Surrogate-model predictions

Crystal, Theory, Remark, Result
cubic YbPd (111)/tetragonal LaCuOSe (102) junction, ML-predicted r²SCAN+rVV10, this method failed a lab check: work of separation, work of interfacial separation 1.46 J/m^2
Pm-3m PrMg(100) on Pnma CaH2(011), ML-predicted r²SCAN+rVV10, this method failed a lab check: work of separation, work of interfacial separation 1.12 J/m^2
TiAl (101)/NaF (001), ML-predicted r²SCAN+rVV10, this method failed a lab check: a work of adhesion's change between two substrates, work of separation (WoS) 0.47 J/m^2
cubic LaSn₃ (100)/cubic ScPt (110) junction, ML-predicted r²SCAN+rVV10, -, work of interfacial separation 1.94 J/m^2
tetragonal SrZnF₄ (001)/tetragonal SrWO₄ (001) junction, ML-predicted r²SCAN+rVV10, -, work of interfacial separation 1.39 J/m^2
Cd(0001) on Si-ended W5Si3(110) (W5Si3 structure), ML-predicted r²SCAN+rVV10, "this method has passed no lab check, and failed one on pairs that react", work of separation (WoS) 1.37 J/m^2
orthorhombic Cu₃Al (001)/monoclinic SnNb₂O₆ (100) junction, ML-predicted r²SCAN+rVV10, this method failed a lab check: work of separation, work of interfacial separation 0.73 J/m^2
cubic ZrC (100)/rhombohedral Ba₂PCl (101̄4) junction, ML-predicted r²SCAN+rVV10, this method failed a lab check: work of separation, work of interfacial separation 1.05 J/m^2
cubic TiC (100)/orthorhombic CuSe₂ (010) junction, ML-predicted r²SCAN+rVV10, -, work of interfacial separation 0.79 J/m^2
Pnma Nb2C(100) on R-3m RbLuO2(0001), ML-predicted r²SCAN+rVV10, this method failed a lab check: work of separation, work of interfacial separation 0.27 J/m^2
trigonal Ta₂N (112̄1̄)/tetragonal Mo₅Ge₃ (110) junction, ML-predicted r²SCAN+rVV10, -, work of interfacial separation 3.88 J/m^2
tetragonal Mo₂B (001)/orthorhombic LaRh (010) junction, ML-predicted r²SCAN+rVV10, -, work of interfacial separation 3.08 J/m^2
Fm-3m Co(111) on Pmmn Cu3Sn(100), ML-predicted r²SCAN+rVV10, -, work of interfacial separation 3.08 J/m^2
P-6m2 MoC(11-20) on P41212 TeO2(101), ML-predicted r²SCAN+rVV10, this method failed a lab check: work of separation, work of interfacial separation 2.04 J/m^2
cubic NbO (100)/cubic ErAs (100) junction, ML-predicted r²SCAN+rVV10, -, work of interfacial separation 2.74 J/m^2
Pm-3m ScPd3(111) on Pm-3m SrHg(100), ML-predicted r²SCAN+rVV10, -, work of interfacial separation 2.22 J/m^2